Formula; Space group; System; Theory; Remark; Result
monolayer TiS3 on Ir(111); -; -; ML-r2SCAN+rVV10 with HSE06 band edges; this method failed a lab check; barrier height ΦBn 0.16 eV
Ag5Au4Zn; P-1; -; ML-r2SCAN meta-GGA; -; Drude plasma energy ħΩ_p 7.68 eV
glassy In0.19Ge0.41Te0.2Se0.2; -; -; ML-r2SCAN+rVV10; a learned potential made the glass; gravimetric density 5.51 g/cc
Zn2Al2Se5; P2_1; -; ML-r2SCAN meta-GGA; without LO-TO splitting; highest phonon wavenumber at q = 0 (without LO–TO splitting) 394 cm⁻¹
TaTcSi2; Pnma; -; ML-r2SCAN meta-GGA; -; estimated energy gap 0.00 eV
ZrTaCo2; P2_1/m; -; ML-r2SCAN meta-GGA; -; Drude plasma energy ħΩ_p 2.88 eV
LiRhSi; Imma; (011) surface; ML-r2SCAN meta-GGA; -; work function φ 3.22 eV
α-FeSi2/6H-SiC(000-1) contact; -; -; ML-r2SCAN with HSE06 band edges; this method failed a lab check; barrier height ΦBn 0.86 eV
Cmc21 Bi2SiO5(100) on I41/amd TiO2(112); -; -; ML-r2SCAN+rVV10 with HSE06 band edges; -; band offset VBM(Bi2SiO5) − VBM(TiO2) 0.05 eV
ScSi(010) [Cmcm]/KDyS2(10-14) [R-3m] interface; -; -; ML-r2SCAN+rVV10 with HSE06 band edges; "this method failed a lab check; 4f levels left out"; barrier height ΦBn 0.41 eV
amorphous La43Hf35Al22 oxynitride with 31% N; -; -; ML-r2SCAN+rVV10; a learned potential made the glass; E 105 GPa
Rh2PdSn4; R-3m; (0001) surface; an ML model of the study of adsorption in HSE06 (starting from r2SCAN's structures); -; hybrid-DFT (HSE06) adsorption energy for *O 1.52 eV
C18H18Ta4O8S2Zn; P-1; -; ML-HSE06 hybrid DFT; -; estimated energy gap 3.15 eV
Zr(0001)/BiOCl(001) stack; -; -; ML-r2SCAN+rVV10 with HSE06 band edges; -; barrier height ΦBn 0.30 eV
Ta5As4/AlGaN2(0001) contact; -; -; ML-r2SCAN with HSE06 band edges; this method failed a lab check; barrier height ΦBn 1.40 eV
GeTe(11-20) [R3m]/Rb2SnCl6(100) [Fm-3m] interface; -; -; ML-r2SCAN+rVV10 with HSE06 band edges; -; band offset VBM(GeTe) − VBM(Rb2SnCl6) 2.40 eV